formula & symmetry & system & functional & remark & result \\
\hline
ZnBa2O3 & #15 & interstitial Si (Si_i) & an ML model of the study of a defect (r²SCAN, against HSE06's band edges) & further charges may be stable & mid-gap defect formation energy in the most favourable chemical-potential limit 4.30 eV \\
AlAuS2 & #194 & - & ML-DFT (r2SCAN) & - & shear modulus μ 32.5 GPa \\
Ba0.5Sr0.5ZrO3/LaLuO3 on K0.5Ag0.5TaO3(001) & - & - & an ML model of a dielectric-dependent hybrid+SOC & this method failed a lab check & conduction-band edge of the second layer above that of the first layer 1.98 eV \\
a-As0.5Te0.27Ge0.23 & - & - & ML-r²SCAN with HSE06's shift & a learned potential made the glass; this method failed a lab check & estimated Tauc-plot optical bandgap 0.61 eV \\
Ta3Te & #223 & - & ML-DFT (r2SCAN) & - & orientation-averaged linear expansion coefficient α(300 K) 7.5 ppm/K \\
AlSr3P3 & #14 & - & ML-DFT (r2SCAN) & - & static dielectric constant κ 16.2 \\
Ba3MgTa2O9 (barium magnesium tantalum oxide) & #194 & (10-10) slab, from the bulk band edges & ML-DFT (r2SCAN) & - & ionization energy 4.43 eV \\
ordered Ga0.8Al0.2Sb & #160 & C atom occupying a Ga lattice site (C_Ga) & ML-r²SCAN+rVV10 with HSE06 band edges & further charges may be stable & transition level ε(0/+) measured from the VBM 0.52 eV \\
β-In2O3/β-Al0.75In0.25GaO3, pseudomorphic on β-Al0.75In0.25GaO3(010) & - & - & an ML model of a dielectric-dependent hybrid+SOC & this method failed a lab check & valence-band edge of the first layer above that of the second layer 0.20 eV \\
NaTm8Mn4 & I4/mmm & (100) surface & ML-DFT (r2SCAN) & - & surface energy per unit area 0.96 J/m² \\
Sr5P8 & C2/m & C on P's site & ML-r²SCAN+rVV10 with HSE06 band edges & further charges may be stable & transition level ε(0/+) measured from the VBM 0.44 eV \\
perovskite lutetium nickelate & #62 & neutral O vacancy (V_O), oxygen-rich environment & ML-DFT (r2SCAN) & - & defect formation enthalpy ΔHf 2.41 eV \\
Bi4Pd4K3 & #71 & - & ML-DFT (r2SCAN) & - & r2SCAN plasma frequency 3.23 eV \\
single-layer PbI2 on a Pd(100) electrode & - & - & ML-r²SCAN+rVV10 & - & unrelaxed work of adhesion 1.61 J/m² \\
In2PdY & #107 & - & ML-DFT (r2SCAN) & - & estimated band gap 0.00 eV \\
ThSc2KTe2 & #123 & - & ML-hybrid DFT (HSE06) & - & estimated band gap 0.00 eV \\
a-LaYO3 gate dielectric on SiGe3 & - & - & ML-r²SCAN with hybrid band edges & a learned potential made the glass; this method failed a lab check & conduction-band edge of the insulator above that of the semiconductor 2.38 eV \\
V4TaP2 & #136 & (201) slab & ML-DFT (r2SCAN) & - & work function 4.23 eV \\
PtAl2 on a 3C-SiC(001) substrate & - & - & ML-DFT (r2SCAN) & - & γ_int 1.61 J/m² \\
NaK2P & #194 & - & ML-r²SCAN+rVV10 & - & shear modulus μ 11.1 GPa \\
TiAl2 on AlN(000-1) & - & - & ML-r²SCAN with HSE06 band edges & this method failed a lab check & n-type Schottky barrier 1.66 eV \\
Co3Se4 & I4/mmm & - & ML-DFT (r2SCAN) & - & bulk modulus B0 77 GPa \\
a-Te0.47Se0.42Sb0.11 & - & - & ML-r²SCAN+rVV10 & a learned potential made the glass & elastic modulus (E) 17.9 GPa \\
Na2TeO3 & C2/c & - & ML-r²SCAN and r²SCAN+rVV10 & - & static dielectric constant κ 6.7 \\
CuAu(101) on ThO2(111) (fluorite structure) & - & - & ML-r²SCAN+rVV10 with HSE06 band edges & - & n-type Schottky barrier 2.87 eV \\
MnO2 (manganese(IV) oxide) & #84 & - & ML-r²SCAN+U and HSE06 & - & static dielectric constant κ 10.9 \\
TiAl on a GaN(000-1) substrate & - & - & ML-r²SCAN with HSE06 band edges & this method failed a lab check & n-type Schottky barrier 0.31 eV \\
amorphous Ge41Sb18Se41 & - & - & ML-r²SCAN with HSE06's shift & a learned potential made the glass; this method failed a lab check & estimated Tauc-plot optical bandgap 0.59 eV \\
BiIr2Ti2As & #6 & O atom occupying an As lattice site (O_As) & ML-DD-RSH-CAM & further charges may be stable & transition level ε(0/+) measured from the VBM 0.09 eV \\
Ge5ZnSn3 & P63/mcm & - & ML-DFT (r2SCAN) & - & formation enthalpy 0.14 eV per atom \\
BaCa2O6 & #15 & (210) slab & ML-DFT (r2SCAN) & - & ionization energy 4.48 eV \\
MgPNS2 & #1 & - & ML-r²SCAN+rVV10 and HSE06 & - & static dielectric constant κ 6.7 \\